{"formula": "PtP10", "sg": "P-1, No. 2", "case": "P vacancy", "xc": "ML-r2SCAN+rVV10 with HSE06 band edges", "remark": "further charges may be stable", "(0/1-) charge transition level above the VBM [eV]": 0.6}
{"formula": "InScF4", "sg": "C2/c, No. 15", "case": "F vacancy", "xc": "ML-r2SCAN with HSE06 band edges", "remark": "further charges may be stable", "(0/1-) charge transition level above the VBM [eV]": 2.5}
{"formula": "Ag3InAl2Te6", "sg": "Pmm2, No. 25", "case": "Te vacancy", "xc": "ML-r2SCAN+rVV10 with HSE06 band edges", "remark": "further charges may be stable", "(0/1-) charge transition level above the VBM [eV]": 0.8}
{"formula": "Mo2Tl2TeO9", "sg": "P21/c, No. 14", "case": "interstitial Mo", "xc": "ML-HSE06", "remark": "further charges may be stable", "(0/1-) charge transition level above the VBM [eV]": 2.9}
{"formula": "Cr2SrSb2O7", "sg": "R32, No. 155", "case": "Fe dopant on a Sr site", "xc": "ML-DD-RSH-CAM", "remark": "further charges may be stable", "(0/1-) charge transition level above the VBM [eV]": 4.0}
{"formula": "SnHgAg2Se4", "sg": "I-4, No. 82", "case": "Ag-on-Sn antisite defect", "xc": "ML-HSE06", "remark": "further charges may be stable", "(0/1-) charge transition level above the VBM [eV]": 0.3}
{"formula": "TaInO4", "sg": "P2/c, No. 13", "case": "Ta vacancy", "xc": "ML-r2SCAN with HSE06 band edges", "remark": "further charges may be stable", "(0/1-) charge transition level above the VBM [eV]": 2.2}
{"formula": "RhPSe", "sg": "P213", "case": "H on Se's site", "xc": "ML-HSE06", "remark": "further charges may be stable", "(0/1-) charge transition level above the VBM [eV]": 0.9}
{"formula": "ordered Ge0.125Si0.875", "sg": "P-43m, No. 215", "case": "Sb dopant on a Ge site", "xc": "ML-HSE06", "remark": "further charges may be stable", "(0/1-) charge transition level above the VBM [eV]": 1.4}
{"formula": "Sr3Ga3SbSi2O14", "sg": "P321", "case": "Ge on Sb's site", "xc": "ML-r2SCAN with HSE06 band edges", "remark": "further charges may be stable", "(0/1-) charge transition level above the VBM [eV]": 1.8}
{"formula": "ZrGeO4", "sg": "I41/amd, No. 141", "case": "interstitial Zr", "xc": "ML-r2SCAN with HSE06 band edges", "remark": "further charges may be stable", "(0/1-) charge transition level above the VBM [eV]": 5.1}
{"formula": "Zn3BeTe4", "sg": "I-42m", "case": "Zn on Te's site", "xc": "ML-r2SCAN+rVV10 with HSE06 band edges", "remark": "further charges may be stable", "(0/1-) charge transition level above the VBM [eV]": 1.5}
{"formula": "SnCdP2", "sg": "I-42d, No. 122", "case": "In dopant on a Sn site", "xc": "ML-HSE06", "remark": "further charges may be stable", "(0/1-) charge transition level above the VBM [eV]": 0.0}
{"formula": "NbO5P", "sg": "P4/n, No. 85", "case": "P vacancy", "xc": "ML-HSE06", "remark": "further charges may be stable", "(0/1-) charge transition level above the VBM [eV]": 2.3}
{"formula": "ordered Cd0.125Zn0.875Se", "sg": "F-43m, No. 216", "case": "N dopant on a Se site", "xc": "ML-HSE06", "remark": "further charges may be stable", "(0/1-) charge transition level above the VBM [eV]": 0.1}
{"formula": "SiGeS2O2", "sg": "Pmm2, No. 25", "case": "Cr dopant on a Ge site", "xc": "ML-HSE06", "remark": "further charges may be stable", "(0/1-) charge transition level above the VBM [eV]": 1.8}
{"formula": "SrZrF6", "sg": "R-3m", "case": "F vacancy", "xc": "ML-HSE06", "remark": "further charges may be stable", "(0/1-) charge transition level above the VBM [eV]": 8.1}
{"formula": "ordered Cd0.25Zn0.75Se", "sg": "P-4m2, No. 115", "case": "Zr dopant on a Zn site", "xc": "ML-r2SCAN+rVV10 with HSE06 band edges", "remark": "further charges may be stable", "(0/1-) charge transition level above the VBM [eV]": 2.5}
{"formula": "RuS2", "sg": "Pa-3, No. 205", "case": "N dopant on a S site", "xc": "ML-r2SCAN with HSE06 band edges", "remark": "further charges may be stable", "(0/1-) charge transition level above the VBM [eV]": 0.9}
{"formula": "Ag3TbTe3", "sg": "R-3, No. 148", "case": "interstitial Ag", "xc": "ML-r2SCAN+rVV10 with HSE06 band edges", "remark": "further charges may be stable; 4f levels left out", "(0/1-) charge transition level above the VBM [eV]": 1.5}
{"formula": "Ga2HfSe2O6F2", "sg": "Cmce, No. 64", "case": "Nb dopant on a Hf site", "xc": "ML-HSE06", "remark": "further charges may be stable", "(0/1-) charge transition level above the VBM [eV]": 3.8}
{"formula": "NaCaSiO3(OH)", "sg": "P21", "case": "P on Si's site", "xc": "ML-HSE06", "remark": "further charges may be stable", "(0/1-) charge transition level above the VBM [eV]": 5.2}
{"formula": "FeAsTe", "sg": "P21/c", "case": "N on Te's site", "xc": "ML-r2SCAN with HSE06 band edges", "remark": "further charges may be stable", "(0/1-) charge transition level above the VBM [eV]": 0.7}
{"formula": "orthorhombic Ca2Ge", "case": "Ca vacancy", "xc": "ML-r2SCAN with HSE06 band edges", "remark": "further charges may be stable", "(0/1-) charge transition level above the VBM [eV]": 0.0}